Estimated by a model fitted to DFT

## Fm-3m Ca(110) on Fd-3m MgCu2(110)
surrogate r²SCAN+rVV10 results
work per unit area to separate the interface into two free surfaces: 2 J/m²